# Approximate values from a learned model for known or invented materials

[ML-r²SCAN+rVV10] Ni (100)/1L Bi2Te3 contact: energy per unit area to separate the interface into unrelaxed slabs = 2.80 J/m^2
[ML-r²SCAN+rVV10 with HSE06 band edges] Ta(110) on InTaO4(010) (wolframite structure): Schottky barrier to the conduction band = 1.14 eV
[ML-r²SCAN with HSE06 band edges] SrSnO3 (space group #140), Al_Sn (remark: further charges may be stable): trap level E_t − E_v (0/−) = 1.10 eV
[ML-r²SCAN+rVV10] melt-quenched amorphous Se-Ga-Te (22 at.% Ga and 6 at.% Te, balance Se) (remark: a learned potential made the glass): formation energy relative to the pure elements = -0.27 eV per atom
[ML-HSE06 + spin-orbit coupling] GaSb0.75P0.25–AlSb heterointerface grown on InP(110) (remark: this method failed a lab check): valence-band edge of GaP0.25Sb0.75 above that of AlSb = 0.11 eV
[an ML model of a dielectric-dependent hybrid + spin-orbit coupling] β-Ga2O3–β-Ga0.75Al1.25O3 heterointerface grown on β-Ga2O3(001) (remark: this method failed a lab check): valence-band edge of β-Ga2O3 above that of β-Al1.25Ga0.75O3 = 0.19 eV
[ML-r²SCAN+rVV10] ZnGeO3 (0001) with a Cu2CdGeSe4 (001) overlayer (remark: this method failed a lab check): work of separation per unit area = 0.75 J/m^2
[ML-r2SCAN] crystalline Y3W on amorphous Al2O3 (remark: a learned potential made the glass; this method failed a lab check): effective work function of the metal on the dielectric = 3.31 eV
[ML-BEEF-vdW, on RPBE's structures] ZrPd5Al (space group P4/mmm), (001) surface: BEEF-vdW-computed energy of adsorption for CO = -1.07 eV
[ML-r²SCAN+rVV10 with HSE06 band edges] P-3c1 Mg4Ta2O9(0001) on Fddd BaAu2P4(011): valence-band edge of Mg4Ta2O9 above that of BaAu2P4 = -2.94 eV
[ML-HSE06] ordered Sn0.25Si0.75S (space group #6): predicted energy gap = 1.25 eV
[ML-r²SCAN+rVV10] YN (100) with a RuAl (100) overlayer (remark: this method failed a lab check): work of separation per unit area = 3.09 J/m^2